According to ML-r2SCAN+rVV10, Ag$_{3}$BiSe$_{4}$Cl$_{4}$ (R3m, rhombohedral) has a bulk modulus K of 33.0 GPa. According to ML-r²SCAN, GeSi$_{4}$As (P3, trigonal) has a bulk modulus K of 56 GPa.